Estimated by a model fitted to DFT

{"compound": "magnesium monoxide", "system": "pair made of C at the Mg position and a Ni interstitial (C_Mg–Ni_i)", "method": "ML-hybrid DFT (HSE06)", "binding energy of the complex (n-type limit, E_F = E_c, energy cost of separating the pair) [eV]": 3.13}
{"compound": "alpha-quartz silicon(IV) oxide", "system": "pair made of an O vacancy and a vanadium interstitial", "method": "ML-hybrid DFT (HSE06)", "binding energy of the complex (neutral defects, energy cost of separating the pair) [eV]": 1.23}
{"compound": "C-type scandium sesquioxide", "system": "pair made of Hf at the Sc position and Se at the O position (Hf_Sc–Se_O)", "method": "ML-estimated hybrid DFT (HSE06)", "binding energy of the complex (Hf_Sc^{+1} + Se_O^{0} ⇌ (Hf_Sc-Se_O)^{+1}, energy cost of separating the pair) [eV]": 0.1}
{"compound": "aluminium arsenide", "system": "pair made of F at the As position and an Al vacancy (F_As–V_Al)", "method": "surrogate hybrid DFT (HSE06)", "binding energy of the complex (F_As^{0} + V_Al^{-1} ⇌ (F_As-V_Al)^{-1}, energy cost of separating the pair) [eV]": 2.96}
{"compound": "hexagonal germanium(IV) oxide", "system": "pair made of Fe at the Ge position and Si at the O position (Fe_Ge–Si_O)", "method": "ML-hybrid DFT (HSE06)", "binding energy of the complex (Fe_Ge^{0} + Si_O^{0} ⇌ (Fe_Ge-Si_O)^{0}, energy cost of separating the pair) [eV]": 2.03}
{"compound": "zinc monoselenide", "system": "pair made of Ca at the Zn position and Cu at the Zn position (Ca_Zn–Cu_Zn)", "method": "ML-predicted hybrid DFT (HSE06)", "binding energy of the complex (Ca_Zn^{0} + Cu_Zn^{-1} ⇌ (Ca_Zn-Cu_Zn)^{-1}, energy cost of separating the pair) [eV]": 0.09}
{"compound": "cubic Y2O3", "space_group": "Ia-3", "system": "Mo on Y's site next to interstitial vanadium (V, which isn't a vacancy)", "method": "estimated hybrid DFT (HSE06)", "binding energy of the complex (n-type limit, E_F = E_c, energy cost of separating the pair) [eV]": 1.44}
{"compound": "gallium mononitride", "system": "pair made of a Co interstitial and a H interstitial (Co_i–H_i)", "method": "estimated hybrid DFT (HSE06)", "binding energy of the complex (E_F = E_v + E_g/2, energy cost of separating the pair) [eV]": -0.02}
{"compound": "α-Al2O3", "space_group": "R-3c", "system": "B on Al's site next to interstitial N", "method": "ML-predicted hybrid DFT (HSE06)", "binding energy of the complex (B_Al^{0} + N_i^{0} ⇌ (B_Al-N_i)^{0}, energy cost of separating the pair) [eV]": 1.12}
{"compound": "HfZrO4", "space_group": "Pc", "system": "In on Hf's site next to a vacancy of Hf, an ordered alloy", "method": "ML-hybrid DFT (HSE06)", "binding energy of the complex (neutral defects, energy cost of separating the pair) [eV]": 0.82}
{"compound": "orthorhombic hafnium(IV) oxide", "space_group": "Pca21", "system": "pair made of a Hf-on-O antisite defect and an O-on-Hf antisite defect (Hf_O–O_Hf)", "method": "ML-predicted hybrid DFT (HSE06)", "binding energy of the complex (Hf_O^{-2} + O_Hf^{-4} ⇌ (Hf_O-O_Hf)^{-6}, energy cost of separating the pair) [eV]": 3.67}
{"compound": "wurtzite beryllium monoxide", "system": "pair made of Hf at the Be position and a vanadium interstitial", "method": "ML-hybrid DFT (HSE06)", "binding energy of the complex (Hf_Be^{+2} + vanadium_i^{+3} ⇌ (Hf_Be-vanadium_i)^{+5}, energy cost of separating the pair) [eV]": -2.96}
{"compound": "β-Ga2O3", "space_group": "C2/m", "system": "C on O's site next to P on O's site", "method": "ML-hybrid DFT (HSE06)", "binding energy of the complex (C_O^{+2} + P_O^{+1} ⇌ (C_O-P_O)^{+3}, energy cost of separating the pair) [eV]": 2.26}
{"compound": "HfSiO4", "space_group": "I41/amd", "system": "C on Si's site next to Y on Hf's site", "method": "ML-predicted hybrid DFT (HSE06)", "binding energy of the complex (neutral defects, energy cost of separating the pair) [eV]": 1.4}
{"compound": "elemental silicon", "system": "pair made of an Al substitutional and a vanadium interstitial", "method": "estimated hybrid DFT (HSE06)", "binding energy of the complex (Al_Si^{-1} + vanadium_i^{+2} + h⁺ ⇌ (Al_Si-vanadium_i)^{+2}, energy cost of separating the pair) [eV]": 1.19}
{"compound": "monoclinic indium gallium zinc oxide", "space_group": "P2/m", "system": "pair made of Ba at the In position and a Ga vacancy (Ba_In–V_Ga), chemically ordered alloy", "method": "estimated hybrid DFT (HSE06)", "binding energy of the complex (Ba_In^{-1} + V_Ga^{0} ⇌ (Ba_In-V_Ga)^{-1}, energy cost of separating the pair) [eV]": 1.06}
{"compound": "indium monophosphide", "system": "pair made of Se at the P position and Sr at the In position (Se_P–Sr_In)", "method": "estimated hybrid DFT (HSE06)", "binding energy of the complex (n-type limit, E_F = E_c, energy cost of separating the pair) [eV]": 0.54}
{"compound": "ZnTe", "space_group": "F-43m", "system": "Si on Zn's site next to interstitial Be", "method": "ML-predicted hybrid DFT (HSE06)", "binding energy of the complex (Si_Zn^{0} + Be_i^{+2} ⇌ (Si_Zn-Be_i)^{+2}, energy cost of separating the pair) [eV]": 0.81}
{"compound": "orthorhombic disilicon dinitride oxide", "space_group": "Cmc21", "system": "pair made of Ge at the Si position and a Si vacancy (Ge_Si–V_Si)", "method": "surrogate hybrid DFT (HSE06)", "binding energy of the complex (n-type limit, E_F = E_c, energy cost of separating the pair) [eV]": -2.17}
{"compound": "zinc-blende GaAs", "space_group": "F-43m", "system": "B on Ga's site next to P on As's site", "method": "ML-predicted hybrid DFT (HSE06)", "binding energy of the complex (B_Ga^{0} + P_As^{0} ⇌ (B_Ga-P_As)^{0}, energy cost of separating the pair) [eV]": -0.12}
{"compound": "tetragonal zirconium(IV) silicate", "space_group": "I41/amd", "system": "pair made of La at the Zr position and Te at the O position (La_Zr–Te_O)", "method": "estimated hybrid DFT (HSE06)", "binding energy of the complex (La_Zr^{-1} + Te_O^{+2} ⇌ (La_Zr-Te_O)^{+1}, energy cost of separating the pair) [eV]": 1.17}
{"compound": "aluminium nitride", "system": "pair made of S at the N position and a Ni interstitial (S_N–Ni_i)", "method": "ML-hybrid DFT (HSE06)", "binding energy of the complex (S_N^{0} + Ni_i^{-1} ⇌ (S_N-Ni_i)^{-1}, energy cost of separating the pair) [eV]": 0.87}
{"compound": "zinc monoxide", "system": "pair made of Ga at the Zn position and a C interstitial (Ga_Zn–C_i)", "method": "surrogate hybrid DFT (HSE06)", "binding energy of the complex (neutral defects, energy cost of separating the pair) [eV]": 0.06}
{"compound": "4H-carborundum", "system": "pair made of Al at the C position and F at the C position (Al_C–F_C)", "method": "ML-estimated hybrid DFT (HSE06)", "binding energy of the complex (E_F = E_v + E_g/2, energy cost of separating the pair) [eV]": 1.74}
{"compound": "beta-trisilicon tetranitride", "space_group": "P63/m", "system": "pair made of Na at the Si position and Na at the Si position (Na_Si–Na_Si)", "method": "ML-predicted hybrid DFT (HSE06)", "binding energy of the complex (n-type limit, E_F = E_c, energy cost of separating the pair) [eV]": -2.69}
{"compound": "rhombohedral lanthanum aluminium oxide", "space_group": "R-3c", "system": "pair made of W at the Al position and Zn at the Al position (W_Al–Zn_Al)", "method": "estimated hybrid DFT (HSE06)", "binding energy of the complex (W_Al^{-1} + Zn_Al^{-1} ⇌ (W_Al-Zn_Al)^{-2}, energy cost of separating the pair) [eV]": -0.04}
{"compound": "2H-tungsten(IV) sulfide", "system": "pair made of Ca at the W position and Si at the W position (Ca_W–Si_W)", "method": "ML-hybrid DFT (HSE06)", "binding energy of the complex (Ca_W^{-1} + Si_W^{-1} ⇌ (Ca_W-Si_W)^{-2}, energy cost of separating the pair) [eV]": 0.67}
{"compound": "α-SnO", "space_group": "P4/nmm", "system": "Al on Sn's site next to Hf on Sn's site", "method": "ML-hybrid DFT (HSE06)", "binding energy of the complex (neutral defects, energy cost of separating the pair) [eV]": 0.04}
{"compound": "zinc-blende GaP", "space_group": "F-43m", "system": "Mn on Ga's site next to Se on P's site", "method": "ML-predicted hybrid DFT (HSE06)", "binding energy of the complex (Mn_Ga^{0} + Se_P^{+1} ⇌ (Mn_Ga-Se_P)^{+1}, energy cost of separating the pair) [eV]": 0.33}
{"compound": "gallium(III) antimonide", "system": "pair made of I at the Sb position and P at the Ga position (I_Sb–P_Ga)", "method": "estimated hybrid DFT (HSE06)", "binding energy of the complex (I_Sb^{0} + P_Ga^{0} ⇌ (I_Sb-P_Ga)^{0}, energy cost of separating the pair) [eV]": 0.94}
{"compound": "germanium", "system": "pair made of a Ti substitutional and an O interstitial (Ti_Ge–O_i)", "method": "estimated hybrid DFT (HSE06)", "binding energy of the complex (neutral defects, energy cost of separating the pair) [eV]": 0.57}
{"compound": "monoclinic zirconium(IV) oxide", "system": "pair made of Cu at the Zr position and a Zr vacancy (Cu_Zr–V_Zr)", "method": "ML-predicted hybrid DFT (HSE06)", "binding energy of the complex (E_F = E_v + E_g/2, energy cost of separating the pair) [eV]": -0.24}